ML estimates for materials that may not exist (not simulated directly):

Within ML-r2SCAN, amorphous SiO2/HfO2 with an oxide layer of 75% Eu and 25% Sr (remark: a learned potential made the glass; this method failed a lab check; the HfO2 is largely crystalline) is found to have a threshold shift of -0.622 V.